Rough figures, taken from calculations and perturbed at random

approximate HSE06 gives B on Si's site next to interstitial Li in diamond cubic Si (Fd-3m) a binding energy (positive if they attract) (B_Si(-1) + Li_i(+1) → B_Si–Li_i(0)) of 0.95 eV.
approximate HSE06 gives the Ti_Hf-V_Hf complex in hafnon (HfSiO4) (remark: the host may rearrange around Ti_Hf–v_Hf(+2); the host may rearrange around v_Hf(+2)) a Fermi-level-dependent binding energy at the valence band's top of 0.8 eV.
approximate HSE06 gives interstitial O next to interstitial O in bixbyite In2O3 (Ia-3) a binding energy in the neutral charge state of 0.23 eV.
approximate HSE06 predicts that C on O's site next to Ca on Zr's site in monoclinic ZrO2 (P21/c) has a binding energy (positive if they attract) (C_O(+1) + Ca_Zr(-2) → C_O–Ca_Zr(-1)) of 0.75 eV.
approximate HSE06 predicts that substitutional Te on the As sublattice beside an O_As substitution in zinc-blende AlAs (remark: the host may rearrange around O_As–Te_As(0)) has a binding energy when E_F lies at mid-gap of -0.23 eV.
approximate HSE06 gives an empty O lattice site and the Ga-on-Sn substitution side by side in alpha-SnO a binding energy (positive if they attract) (Fermi level at the conduction band's bottom) of -0.04 eV.
approximate HSE06 predicts that a complex of Na at a Zn site and a Zn vacancy in zinc-blende ZnS (F-43m) (remark: Na_Zn–v_Zn can rearrange into a lower defect) has a fixed-charge binding energy (q = -1) of 0.86 eV.
approximate HSE06 predicts that an Al_Ge substitution next to substitutional In on the Ge sublattice in diamond-cubic Ge (Fd-3m) has a reaction energy gain for Al_Ge(-1) + In_Ge(-1) → Al_Ge–In_Ge(-2) of -0.4 eV.
approximate HSE06 predicts that a complex of an extra H atom between lattice sites and P on the Se sublattice at nearest-neighbour separation in bulk 2H-WSe2 has a binding energy (positive if they attract) (between neutral defects) of 2.41 eV.
approximate HSE06 gives a complex of a Zr_Hf substitution and a missing oxygen atom in monoclinic HfO2 (P21/c) a binding energy in the neutral charge state of -0.08 eV.
approximate HSE06 gives a complex of an As atom occupying a N site and a Mg atom occupying a Ga site in wurtzite GaN (P63mc) (remark: As_N–Mg_Ga can rearrange into a lower defect) a binding energy, neutral complex from neutral partners of 1.2 eV.
approximate HSE06 gives Hf replacing an Al atom next to La at an Al site in α-Al2O3 (remark: Hf_Al–La_Al(+3) may not be converged) a binding energy of the complex formed via Hf_Al(+1) + La_Al(+2) → Hf_Al–La_Al(+3) of -0.16 eV.
approximate HSE06 gives Ge occupying one La site paired with Zr on the La sublattice at nearest-neighbour distance in hexagonal La2O3 (P-3m1) (remark: Ge_La–Zr_La(0) has rearranged away from the named sites; the host may rearrange around Ge_La–Zr_La(0)) a pair binding energy at total charge 0 of 0.48 eV.
approximate HSE06 gives Al on Ti's site next to Y on Ti's site in anatase TiO2 (remark: the host may rearrange around Y_Ti(+1)) a binding energy (positive if they attract) (Al_Ti(-1) + Y_Ti(+1) → Al_Ti–Y_Ti(0)) of 0.77 eV.
approximate HSE06 gives the Al-on-Y substitution in the first coordination shell of substitutional Al on the Y site in bixbyite Y2O3 a binding energy of the 0 complex of 0.8 eV.
approximate HSE06 predicts that an O_As substitution next to substitutional tellurium on the arsenic sublattice in zinc-blende GaAs has a complex binding energy with E_F at the valence band's top of -0.21 eV.
approximate HSE06 gives the nearest-neighbour configuration of a vacant O site and Zn occupying one Cu site in cuprite Cu2O a complex binding energy, Zn_Cu(+1) + v_O(0) → Zn_Cu–v_O(+1) of 0.29 eV.
approximate HSE06 predicts that Na occupying one Cd site with the P-on-Te substitution as its nearest neighbour in zinc-blende CdTe (remark: the host may rearrange around Na_Cd–P_Te(0); a lower state of Na_Cd–P_Te(0) may be missing) has a neutral binding energy of 0.57 eV.
approximate HSE06 predicts that Be on In's site next to a vacancy of In in zinc-blende InP (F-43m) (remark: Be_In–v_In can rearrange into a lower defect; v_In can rearrange into a lower defect) has a complex binding energy for total charge -3 of -0.04 eV.
approximate HSE06 predicts that the Cl_O-Cl_O complex in β-Ga2O3 has a binding energy (positive if they attract) (Fermi level at mid-gap) of -0.38 eV.
approximate HSE06 gives a complex of oxygen replacing a nitrogen atom and a V_Si vacancy in sinoite (Si2N2O) (remark: O_N–v_Si(-3) may not be converged; O_N–v_Si can rearrange into a lower defect; some electrons of O_N(-3) may be the host's own; v_Si(-4) may not be converged; v_Si can rearrange into a lower defect) a pair binding energy for a Fermi level at the conduction band's bottom of 0.64 eV.
approximate HSE06 gives the Ge_Si-C_i pair in 4H-SiC a Fermi-level-dependent binding energy at the conduction band's bottom of -0.28 eV.
approximate HSE06 gives C substituting for B next to substitutional O on the N site in bulk hexagonal BN an energy gain upon C_B(0) + O_N(+1) → C_B–O_N(+1) of -0.69 eV.
approximate HSE06 predicts that one Li atom in place of a host Zn atom immediately neighbouring the In monovacancy in InGaZnO4 (P2/m) (an ordered alloy) (remark: Li_Zn–v_In(0) can rearrange into a lower defect; the host may rearrange around Li_Zn–v_In(0); Li_Zn–v_In can rearrange into a lower defect; the host may rearrange around v_In(0)) has a binding energy of the neutral pair of 1.45 eV.